Estimated by a model fitted to DFT

{"formula": "tetragonal FeNi(100)/orthorhombic Fe₃Al₂Si₄(001)", "xc": "estimated r²SCAN+rVV10", "ideal work of separation [J m-2]": 4.23}
{"formula": "tetragonal Nb₂₁S₈(100)/cubic Ni(100)", "xc": "estimated r²SCAN+rVV10", "ideal work of separation [J m-2]": 3.98}
{"formula": "cubic Cu(100)/orthorhombic Ca₂Si(001)", "xc": "estimated r²SCAN+rVV10", "remark": "this method failed a lab check: work of separation", "ideal work of separation [J m-2]": 1.98}
{"formula": "monoclinic ZrSe₃(001)/rhombohedral LaAlO₃(11-20)", "xc": "estimated r²SCAN+rVV10", "ideal work of separation [J m-2]": 0.44}
{"formula": "orthorhombic W₂C(010)/orthorhombic YSi(010)", "xc": "estimated r²SCAN+rVV10", "ideal work of separation [J m-2]": 2.93}
{"formula": "hexagonal AuSn(10-11)/monoclinic TaSe₃(10-2)", "xc": "estimated r²SCAN+rVV10", "ideal work of separation [J m-2]": 0.78}
{"formula": "hexagonal ThIr₅(11-21)/tetragonal V₅Si₃(101)", "xc": "estimated r²SCAN+rVV10", "ideal work of separation [J m-2]": 5.82}
{"formula": "P42/mnm TaO2(100) on P42/m La2Pd2O5(110)", "xc": "estimated r²SCAN+rVV10", "remark": "this method failed a lab check: work of separation", "ideal work of separation [J m-2]": 1.53}
{"formula": "cubic TbAs(100)/cubic ScAl₃(100)", "xc": "estimated r²SCAN+rVV10", "ideal work of separation [J m-2]": 1.86}
{"formula": "tetragonal Cu₂CdGeTe₄(110)/tetragonal BaMoO₄(101)", "xc": "estimated r²SCAN+rVV10", "ideal work of separation [J m-2]": 0.36}
{"formula": "cubic YPt₂(100)/tetragonal NbAs(001)", "xc": "estimated r²SCAN+rVV10", "ideal work of separation [J m-2]": 3.51}
{"formula": "tetragonal CuInSe₂(110)/cubic BeTe(110)", "xc": "estimated r²SCAN+rVV10", "ideal work of separation [J m-2]": 1.15}